Neural-network predictions for known or invented materials.

MgS1−xSex (x = 0.5625)/InxGa1−xP (x = 0.4375) heterojunction, (110) orientation, at the in-plane lattice constant of InSb | ML-HSE06+SOC (remark: this method failed a lab check) | conduction band offset of In0.4375Ga0.5625P with respect to MgS0.4375Se0.5625: -0.96 eV
a-(SiO2)0.667(CaO)0.212(Na2O)0.058(WO3)0.063 | ML-DFT (r2SCAN) (remark: a learned potential made the glass) | εs: 6.41
BaBeO2(100) (Cmce) | ML-r2SCAN+rVV10 | E_surf: 0.84 J/m2
Hf3Ge2(211) (P4/mbm) | an ML model of the study of adsorption in HSE06 (starting from r2SCAN's structures) | adsorption energy E_ads of H at the HSE06 level: -1.36 eV
Cu2SiTe4 (P-42m), Si and Cu on each other's sites, charge: 0 | ML-r2SCAN+rVV10 | close anti-site pair energy: 0.97 eV
Sr2As3PPt2O16 (C2/m) | ML-DFT (r2SCAN) | hole effective mass mp*: 3.6 m_0
Sr31In14Ge6P12 (Pmm2) | ML-DFT (r2SCAN) | predicted Eg: 0.00 eV
CaLaAl2Si2 (P-3m1) | ML-DFT (r2SCAN) | predicted Eg: 0.00 eV
KBaUBr6 (P4/mmm) | ML-r2SCAN+U+rVV10 | effective mass of electrons: 2.8 m_0
Y3Th2Zn4Se (Fm-3) | ML-r2SCAN+rVV10 | G: 36.0 GPa
CeCo4B(20-21) (P6/mmm) | ML-DFT (r2SCAN) | E_surf: 2.06 J/m2
Sr3SO6 (R-3) | ML-HSEsol | static relative permittivity: 10.3
Be3In2O4(010) (C2221) | ML-DFT (r2SCAN) | electron work function: 4.02 eV
a-Ge10Sb23Te67 (at.%) | ML-r2SCAN+D3 (remark: a learned potential made the glass) | predicted band gap Eg excluding band-tail states: 0.91 eV
KNa2RhH6 (P-3m1), calculated at 300 K | ML-DFT (r2SCAN) | κL (isotopically pure): 4.1 W/m-K
Ni4AlSi (C2/m) | ML-DFT (r2SCAN) | predicted Eg: 0.00 eV
Zr5Fe4Pt (Pmma) | ML-DFT (r2SCAN) | K0: 123 GPa
Dy0.8B0.2O1.5/GaN | ML-r2SCAN with hybrid band edges (remark: a learned potential made the glass; this method failed a lab check; 4f levels left out) | electron barrier height: 1.81 eV
Mg2Te (P-3), (11-24) surface | ML-DFT (r2SCAN) | E_surf: 0.34 J/m2
RbCu5O3 (P-3m1) | ML-r2SCAN+U+rVV10 | G: 9.3 GPa
Fe10O11(100) (P-1), from the bulk band edges | ML-r2SCAN+U | valence band maximum below the vacuum level: 4.43 eV
YMoN2 (P63/mmc) | ML-DFT (r2SCAN) | intrinsic resistivity at 300 K: 104 μΩ cm
a-(HfO2)0.933(Ta2O5)0.036(TeO2)0.031 | ML-DFT (r2SCAN) (remark: a learned potential made the glass) | εs: 19.3
Si0.9Zr0.1O1.71N0.19/4H-SiC | ML-r2SCAN with hybrid band edges (remark: a learned potential made the glass; this method failed a lab check) | electron barrier height: 2.54 eV
K3TlPr4Te8 (P1) | ML-hybrid DFT (HSE06) (remark: 4f levels left out) | predicted Eg: 1.72 eV
Al35W34Si31 metallic glass (at.%, 2.604 g/cm3) | ML-r2SCAN+rVV10 (remark: a learned potential made the glass) | formation energy: 0.19 eV per atom
K0.5Na0.5Ta0.25Nb0.75O3/AgTaO3 heterojunction, (001) orientation, at the in-plane lattice constant of SrTiO3 | an ML model of a dielectric-dependent hybrid+SOC (remark: this method failed a lab check) | conduction band offset of AgTaO3 with respect to K0.5Na0.5Ta0.25Nb0.75O3: 0.65 eV
tetragonal BiOF(001) deposited on β-Ba2TiO4(10-1) | ML-r2SCAN+rVV10 (remark: this method failed a lab check) | work of separation per unit area: 0.78 J/m2
Cu2C6N5H4I (Cc) | ML-DD-r2SCANH with spin-orbit coupling | predicted Eg: 2.82 eV
P63mc InN(0001)A on Pm-3m KMgF3(100) | ML-r2SCAN+rVV10 with HSE06 band edges | valence band offset of InN with respect to KMgF3: 4.12 eV
Fm-3m TiN(100) on P21/c As2Se3(010) | ML-r2SCAN+rVV10 with HSE06 band edges (remark: this method failed a lab check) | Schottky barrier Φn: 0.79 eV
rutile CoF2(100)/rhombohedral Bi2GeTe4(0001) | ML-r2SCAN+rVV10 with HSE06 band edges | valence band offset of CoF2 with respect to Bi2GeTe4: -2.64 eV